Values estimated by a neural network for real and hypothetical materials (not calculations)

compound & space group & system & theory & remark & result \\
\hline
tetragonal Hf₃Ni₄Bi₄ & #121 & - & ML-r²SCAN & - & lateral contraction ratio ν 0.264 \\
Ta₃Al₂C(100) (P4₁32) on a SnSb₂Te₄(0001) (R-3m) substrate & - & - & ML-r2SCAN+rVV10 with HSE06 band edges & this method failed a lab check & Schottky barrier to the valence band 0.20 eV \\
orthorhombic Na₂ErBP₈O₂₄ & #38 & - & ML-r²SCAN & - & volume 12.5 Å3/atom \\
orthorhombic U₂Ni₃Si₆ & #65 & - & ML-r²SCAN & - & tensile modulus 232 GPa \\
monoclinic BiF₂Cl & #12 & at a temperature of 300 K & ML-r2SCAN+rVV10 & - & κL 1.43 W/m·K \\
Zr₂Ni(101) (I4/mcm)/MoSi₂(110) (I4/mmm) & - & - & ML-r2SCAN+rVV10 & - & Φ(film) − Φ(substrate) -0.58 eV \\
monoclinic Ti₂MnSn₄Te₈S₂ & #12 & - & ML-r²SCAN & - & universal anisotropy index A^U 0.99 \\
Ba5AuZn & P21/m & - & ML-r2SCAN+rVV10 & - & ħω_p,min 1.15 eV \\
glassy Te₅₇S₃₆Sb₇ & - & - & ML-r2SCAN+rVV10 & a learned potential made the glass & average number of nearest neighbors per atom 2.2 \\
hexagonal CaHf₄InBa₂ & #187 & - & ML-r²SCAN & - & C11 82 GPa \\
Nb8Ru & I4/mmm & - & ML-r²SCAN & - & C66 34.0 GPa \\
rhombohedral Cu₃TaTeS₃ & #148 & at a temperature of 300 K & ML-r²SCAN & - & percent of heat-carrying phonon scattering due to four-phonon processes 10.6 \\